{"compound": "BaMnF6", "space_group": "R-3", "method": "ML-r2SCAN+U and HSE06", "optical permittivity ε_opt": 2.59}
{"compound": "FeInO3", "space_group": "R3m", "method": "ML-r2SCAN0", "optical permittivity ε_opt": 4.43}
{"compound": "NdCrSe3", "space_group": "Pnma", "method": "ML-r2SCAN and r2SCAN+rVV10", "optical permittivity ε_opt": 12.2}
{"compound": "Ni(OH)F", "space_group": "P212121", "method": "ML-hybrid DFT (HSE06)", "optical permittivity ε_opt": 2.85}